Properties predicted by machine learning for possibly hypothetical materials

## (010) Rb3LaMo15S17 surface in Pmmn, No. 59
an ML model of the study of adsorption in HSE06+D4 (starting from r2SCAN+rVV10's structures) results
adsorption energy of H by HSE06+D4: 0.25 eV

## (01-12) copper indium oxide surface in R-3m, No. 166
an ML model of the study of adsorption in HSE06+D4 (starting from r2SCAN+rVV10's structures) results
adsorption energy of CO by HSE06+D4: -0.59 eV

## (10-12) Hf6PtAlSb surface in P-6, No. 174
ML-RPBE results
adsorption energy of H by RPBE: -1.09 eV

## (20-21) Al7C3N3 surface in P6_3mc, No. 186
an ML model of the study of adsorption in HSE06 (starting from r2SCAN's structures) results
adsorption energy of NH3 by HSE06: -1.37 eV

## (120) Ti6Zn3Ge3As2 surface in P4_2/m, No. 84
an ML model of the study of adsorption in HSE06+D4 (starting from r2SCAN's structures) results
adsorption energy of H by HSE06+D4: -0.90 eV

## Sc3TiN4 in Cmmm, (131) surface
ML-RPBE results
adsorption energy of O by RPBE: 0.20 eV

## YCu in Pm-3m, (221) surface
ML-RPBE results
adsorption energy of C by RPBE: 1.76 eV

## (10-12) CaMg2Sb2 surface in P-3m1, No. 164
an ML model of the study of adsorption in HSE06+D4 (starting from r2SCAN's structures) results
adsorption energy of CO by HSE06+D4: -0.46 eV

## (0001) ScWRe2C3 surface in P3m1, No. 156
an ML model of the study of adsorption in HSE06 (starting from r2SCAN's structures) results
adsorption energy of N by HSE06: -1.37 eV

## (301) Ba4Ag2N surface in I4/mmm, No. 139
ML-RPBE results
adsorption energy of N by RPBE: -0.06 eV

## (20-21) MoBeB surface in P6_3/mmc, No. 194
an ML model of the study of adsorption in HSE06+D4 (starting from r2SCAN's structures) results
adsorption energy of CH3 by HSE06+D4: -0.32 eV

## Ba2CuAg in P63/mmc, (0001) surface
ML-RPBE results
adsorption energy of H by RPBE: -0.34 eV

## (001) Ir6Pt2Co8I surface in C2/m, No. 12
an ML model of the study of adsorption in HSE06+D4 (starting from r2SCAN's structures) results
adsorption energy of S by HSE06+D4: 0.29 eV

## (110) YIn surface in Pm-3m, No. 221
ML-RPBE results
adsorption energy of H by RPBE: -0.53 eV

## (01-12) ordered MgSn0.5Ge0.5S3O12 surface in R3, No. 146
ML-DFT-r2SCAN results
adsorption energy of OOH by r2SCAN: 4.10 eV

## (31-2) Cs2PbZn2S4 surface in C2/m, No. 12
ML-RPBE results
adsorption energy of H by RPBE: 1.17 eV

## (010) MgAl2GeN4 surface in Pmn2_1, No. 31
an ML model of the study of adsorption in HSE06 (starting from r2SCAN+rVV10's structures) results
adsorption energy of S by HSE06: -0.26 eV

## (010) Sr2Hf3S8 surface in C2/m, No. 12
ML-RPBE results
adsorption energy of OH by RPBE: 0.41 eV

## Zr2SiN4 in Pbam, (010) surface
ML-DFT-r2SCAN results
adsorption energy of H by r2SCAN: -0.68 eV

## (51-1) H3Al2ScO6 surface in C2/m, No. 12
an ML model of the study of adsorption in HSE06 (starting from r2SCAN's structures) results
adsorption energy of CO by HSE06: -0.36 eV

## (11-21) HfZrGe surface in P-62m, No. 189
ML-RPBE results
adsorption energy of S by RPBE: -3.45 eV

## (100) Au2SbAsTe2 surface in P1, No. 1
ML-RPBE results
adsorption energy of COOH by RPBE: 0.17 eV

## (110) NiRh surface in P4/mmm, No. 123
ML-RPBE results
adsorption energy of H by RPBE: -0.41 eV

## (211) Mg5ZrPd4 surface in P4/mmm, No. 123
an ML model of the study of adsorption in HSE06 (starting from r2SCAN's structures) results
adsorption energy of S by HSE06: -2.91 eV

## (001) La4ScTe7 surface in C2/m, No. 12
an ML model of the study of adsorption in HSE06 (starting from r2SCAN's structures) results
adsorption energy of O by HSE06: -1.16 eV

## CdMgTe2 in I-42d, (110) surface
ML-DFT-r2SCAN results
adsorption energy of CO by r2SCAN: -0.53 eV

## (011) Y4GaSeS2 surface in P2/m, No. 10
ML-DFT-r2SCAN results
adsorption energy of H by r2SCAN: -0.62 eV

## V6MoAs in Pm-3, (100) surface
ML-DFT-r2SCAN results
adsorption energy of OH by r2SCAN: -2.27 eV

## (001) Ba5In2Sb surface in I4/mcm, No. 140
an ML model of the study of adsorption in HSE06 (starting from r2SCAN's structures) results
adsorption energy of CO by HSE06: -1.15 eV

## (112) Li3BaIn9 surface in C2/m, No. 12
ML-DFT-r2SCAN results
adsorption energy of F by r2SCAN: -1.81 eV

## ErMo3 in P4/nmm, (001) surface
an ML model of the study of adsorption in HSE06 (starting from r2SCAN+rVV10's structures) results
adsorption energy of O by HSE06: -2.22 eV

## (001) Bi8B7S15 surface in Pm, No. 6
ML-RPBE results
adsorption energy of H by RPBE: 0.15 eV